Machine-learning estimates for possibly hypothetical materials (not first-principles results)

According to ML-r2SCAN meta-GGA, an amorphous SiO2/HfO2 stack with an oxide layer whose cations are 75% lutetium and 25% mercury (remark: a learned potential made the glass; this method failed a lab check; the HfO2 is largely crystalline) has a shift in threshold voltage of -0.539 V.